Surrogate-model predictions for materials that may not exist (not calculations)

We ran ML-HSE06 + SOC on the interface of Ga0.5In0.5As with GaAs, pseudomorphic on GaSb(001) (remark: this method failed a lab check) and found that its VBM of In0.5Ga0.5As relative to GaAs is -0.17 eV. We ran ML-HSE06 + SOC on the interface of Ga0.5In0.5P with InP, pseudomorphic on GaAs(001) (remark: this method failed a lab check) and found that its VBM of In0.5Ga0.5P relative to InP is -0.18 eV. When Hg0.625Zn0.375S/Hg0.0625Mg0.9375S on GaAs(001) is calculated with ML-HSE06 + SOC (remark: this method failed a lab check), the VBM of Hg0.625Zn0.375S relative to Hg0.0625Mg0.9375S is 1.11 eV. We ran ML-HSE06 + SOC on GaAs/ZnS0.3125Se0.625Te0.0625 on GaAs(001) (remark: this method failed a lab check) and found that its VBM of GaAs relative to ZnS0.3125Se0.625Te0.0625 is 0.84 eV. When the interface of Ge0.96875Si0.03125 with Ge, pseudomorphic on Si(001) is calculated with ML-HSE06 + SOC (remark: this method failed a lab check), the VBM of Si0.03125Ge0.96875 relative to Ge is -0.04 eV. We ran ML-HSE06 + SOC on the interface of Al0.75In0.25Sb with AlSb0.6875As0.3125, pseudomorphic on InAs(001) (remark: this method failed a lab check) and found that its VBM of In0.25Al0.75Sb relative to AlAs0.3125Sb0.6875 is 0.34 eV. When the interface of In0.3125Ga0.6875As0.0625Sb0.9375 with In0.625Ga0.375As0.625Sb0.375, pseudomorphic on InAs(001) is calculated with ML-HSE06 + SOC (remark: this method failed a lab check), the VBM of In0.3125Ga0.6875As0.0625Sb0.9375 relative to In0.625Ga0.375As0.625Sb0.375 is 0.36 eV. When the interface of GaSb with CdTe0.25Se0.75, pseudomorphic on GaSb(001) is calculated with ML-HSE06 + SOC (remark: this method failed a lab check), the VBM of GaSb relative to CdSe0.75Te0.25 is 1.08 eV. When the interface of In0.5Al0.4375Ga0.0625As with Ga0.5625In0.4375Sb, pseudomorphic on In0.875Al0.125As(001) is calculated with ML-HSE06 + SOC (remark: this method failed a lab check), the VBM of In0.5Al0.4375Ga0.0625As relative to In0.4375Ga0.5625Sb is -0.97 eV. When the interface of Ga0.125Al0.875As with Ga0.125In0.875P, pseudomorphic on InP(110) is calculated with ML-HSE06 + SOC (remark: this method failed a lab check), the VBM of Al0.875Ga0.125As relative to In0.875Ga0.125P is 0.11 eV. We ran ML-HSE06 + SOC on the interface of CdTe0.4375S0.5625 with Mg0.375Cd0.625Se, pseudomorphic on GaSb(001) (remark: this method failed a lab check) and found that its VBM of CdS0.5625Te0.4375 relative to Cd0.625Mg0.375Se is 0.58 eV. When the interface of AlSb with In0.375Al0.625As0.5Sb0.5, pseudomorphic on GaSb(001) is calculated with ML-HSE06 + SOC (remark: this method failed a lab check), the VBM of AlSb relative to In0.375Al0.625As0.5Sb0.5 is 0.11 eV. When the interface of In0.5Ga0.5As0.1875P0.8125 with Al0.6875Si0.3125, pseudomorphic on Ge(001) is calculated with ML-HSE06 + SOC (remark: this method failed a lab check), the VBM of In0.5Ga0.5As0.1875P0.8125 relative to Si0.3125Al0.6875 is 0.08 eV. When the interface of Si with In0.0625Al0.9375As0.5P0.5, pseudomorphic on Si0.75Ge0.25(001) is calculated with ML-HSE06 + SOC (remark: this method failed a lab check), the VBM of Si relative to In0.0625Al0.9375As0.5P0.5 is 0.34 eV. When the interface of InSb0.1875As0.8125 with GaSb0.125As0.875, pseudomorphic on InP(110) is calculated with ML-HSE06 + SOC (remark: this method failed a lab check), the VBM of InAs0.8125Sb0.1875 relative to GaAs0.875Sb0.125 is 0.24 eV. When the interface of Ga0.875In0.125Sb with In0.125Al0.875As0.1875Sb0.8125, pseudomorphic on InAs(001) is calculated with ML-HSE06 + SOC (remark: this method failed a lab check), the VBM of In0.125Ga0.875Sb relative to In0.125Al0.875As0.1875Sb0.8125 is 0.53 eV. When the interface of In0.1875Al0.1875Ga0.625N with Ga0.875In0.125N, pseudomorphic on GaN(10−10) is calculated with ML-HSE06 + SOC (remark: this method failed a lab check), the VBM of In0.1875Al0.1875Ga0.625N relative to In0.125Ga0.875N is -0.10 eV. We ran ML-HSE06 + SOC on the interface of ZnO with Ga0.25Al0.75N, pseudomorphic on GaN(0001) (remark: this method failed a lab check) and found that its VBM of ZnO relative to Al0.75Ga0.25N is 0.53 eV. We ran ML-HSE06 + SOC on the interface of Ga0.5In0.5As with AlN, pseudomorphic on In0.5Al0.5As(001) (remark: this method failed a lab check) and found that its VBM of In0.5Ga0.5As relative to AlN is 1.45 eV. When In0.8125Ga0.1875As/AlAs0.25Sb0.75 on GaSb(110) is calculated with ML-HSE06 + SOC (remark: this method failed a lab check), the VBM of In0.8125Ga0.1875As relative to AlAs0.25Sb0.75 is -0.06 eV. When Al0.125Ga0.875As0.875Sb0.125/Al0.5625Ga0.4375As on GaAs(001) is calculated with ML-HSE06 + SOC (remark: this method failed a lab check), the VBM of Al0.125Ga0.875As0.875Sb0.125 relative to Al0.5625Ga0.4375As is 0.48 eV. When the interface of Al0.375Ga0.625As0.3125P0.375Sb0.3125 with In0.8125Al0.1875As0.9375P0.0625, pseudomorphic on GaAs(001) is calculated with ML-HSE06 + SOC (remark: this method failed a lab check), the VBM of Al0.375Ga0.625As0.3125P0.375Sb0.3125 relative to In0.8125Al0.1875As0.9375P0.0625 is -0.01 eV. When the interface of Al0.4375Ga0.5625As0.375P0.625 with GaAs, pseudomorphic on Zn0.6875Cd0.3125S(001) is calculated with ML-HSE06 + SOC (remark: this method failed a lab check), the VBM of Al0.4375Ga0.5625As0.375P0.625 relative to GaAs is -0.64 eV. We ran ML-HSE06 + SOC on the interface of Cd0.6875Zn0.3125Se with Al0.8125In0.1875As, pseudomorphic on ZnTe(001) (remark: this method failed a lab check) and found that its VBM of Zn0.3125Cd0.6875Se relative to In0.1875Al0.8125As is -0.61 eV.